Values estimated by a neural network

| Crystal | Symmetry | System | Theory | Formation energy of a close antisite pair [eV] |
|---|---|---|---|---|
| Ge4Mn6Zr | R-3m | pair of Mn_Ge and Ge_Mn antisite defects, charge: 0 | ML-r²SCAN | 1.80 |